Estimates from a network trained on simulations for known or invented materials (not first-principles results):

Calculations on a neutral Rb monovacancy in Rb8Be3ZnS8 (P-1, triclinic) (Rb-rich limit) with ML-r2SCAN meta-GGA yield an energy of formation with atoms fixed at their unrelaxed positions of 3.3 eV.
Calculations on Al at the Bi position in SrBi2O4 (C2/m, monoclinic) with ML-r2SCAN+rVV10 with HSE06 band edges (remark: further charges may be stable) yield an acceptor level (0/−) below Ec of 0.2 eV.